# Properties predicted by machine learning

[ML-DFT (r2SCAN)] RaSrTe2O8 [P-1], (011)-oriented surface: surface energy γ = 0.51 J/m^2
[ML-r²SCAN+rVV10] Sr4N2IBr [P2/m]: hole eff. mass = 11.2 m_e
[an ML model of a dielectric-dependent hybrid + spin-orbit coupling] interface of β-AlGaO3 with β-(InxGa1−x)2O3 (x = 0.125), coherently strained to (001)-oriented β-Al1.5Ga0.5O3 (remark: this method failed a lab check): ΔEv (β-AlGaO3 relative to β-In0.25Ga1.75O3) = -0.21 eV
[ML-r²SCAN with HSE06 band edges] strontium plumbate (SrPbO3) [I4/mcm], oxygen interstitial (remark: further charges may be stable): (+1/0) level relative to the valence band maximum = 0.80 eV
[ML-HSE06 + spin-orbit coupling] interface of InAs1−xPx (x = 0.625) with In0.625Ga0.375As0.25P0.75, coherently strained to (110)-oriented InP (remark: this method failed a lab check): ΔEc (In0.625Ga0.375As0.25P0.75 relative to InAs0.375P0.625) = 0.02 eV
[ML-DFT (r2SCAN)] Be3Ir–amorphous Al2O3 interface (remark: a learned potential made the glass; this method failed a lab check): gate electrode EWF = 3.73 eV
[ML-r²SCAN+rVV10 with HSE06 band edges] Ru(0001)/ML GaSe junction (remark: this method failed a lab check): n-type Schottky barrier = 0.90 eV
[ML-HSE06 + spin-orbit coupling] In0.3125Al0.6875As0.5P0.5/In0.375Al0.0625Ga0.5625P on GaAs(001) (remark: this method failed a lab check): ΔEc (In0.375Al0.0625Ga0.5625P relative to In0.3125Al0.6875As0.5P0.5) = 0.11 eV
[ML-DFT (r2SCAN)] MgGeP2O7 [P21/c]: hole eff. mass = 4.9 m_e
[ML-r²SCAN+rVV10] L21 Co2FeSi(100)/tetragonal Ta4N5(100) (remark: this method failed a lab check): ideal work of separation = 3.85 J/m^2
[ML-r²SCAN+rVV10 with HSE06 band edges] orthorhombic OsP2(010)/cubic SrTiO3(110) stack, fit 2: ΔEv (OsP2 relative to SrTiO3) = 1.94 eV
[ML-HSE06 + spin-orbit coupling] interface of In0.3125Al0.3125Ga0.375N with MgxZn1−xO (x = 0.375), coherently strained to (10−10)-oriented ZnO (remark: this method failed a lab check): ΔEv (In0.3125Al0.3125Ga0.375N relative to Mg0.375Zn0.625O) = 0.30 eV
[ML-hybrid DFT (HSE06)] rubidium potassium nickel fluoride (RbK2Ni2F7) [I4/mmm]: optical dielectric constant = 2.19
[ML-DFT (r2SCAN)] silver chromium selenide (AgCr5Se8) [P21/m]: me* = 1.59 m_e
[ML-r²SCAN+U] Ni3SeO6 [R3]: αV/3 at 300 K = 8.0 ×10⁻⁶ K⁻¹
[ML-r²SCAN+rVV10 with HSE06 band edges] In2AgAs3Se3O2 [I-4m2], oxygen antisite on the arsenic site, at the defect's most favorable μ limit (remark: further charges may be stable): E_form (EF at midgap) = 1.88 eV